Estimates for ideal, clean interfaces

With ML-estimated r2SCAN+rVV10, we obtain for cubic Nb3Sn(110)/monoclinic As2Se3(010) (remark: this method failed a lab check: work of separation) a work of separation of 3.3 J/m2.
Calculations on cubic Fe(110)/tetragonal Ta2Se(001) with ML-estimated r2SCAN+rVV10 yield a work of separation of 1.3 J/m2.
With ML-estimated r2SCAN+rVV10, we obtain for CuZn(110) on B-ended AlB2(0001) (aluminium diboride structure) (remark: this method has passed no lab check, and failed one on pairs that react) a work of separation of 2.8 J/m2.
With ML-estimated r2SCAN+rVV10, we obtain for Y(0001)/Li2O(111) (antifluorite type) (remark: this method failed a lab check: a work of adhesion's change between two substrates) a work of separation of 0.6 J/m2.
Calculations on hexagonal Hf(10-10)/cubic CsPbF3(100) with ML-estimated r2SCAN+rVV10 (remark: this method failed a lab check: work of separation) yield a work of separation of 2.4 J/m2.
With ML-estimated r2SCAN+rVV10, we obtain for hcp Er(10-10)/hexagonal SrAg5(10-10) a work of separation of 2.4 J/m2.
With ML-estimated r2SCAN+rVV10, we obtain for C2/m Nb2Se(100) on R-3c Cr2O3(01-12) (remark: this method failed a lab check: work of separation) a work of separation of 1.7 J/m2.
Calculations on TaN(10-11) [P-62m]/fcc Pb(100) with ML-estimated r2SCAN+rVV10 yield a work of separation of 1.4 J/m2.